Estimated by a model fitted to DFT

Substitutional Cu on the Zr sublattice diffusing with a Zr vacancy carrying total charge -6 in ZrO2 (monoclinic) was studied in ML-predicted r2SCAN, where its migration barrier equals 2.19 eV.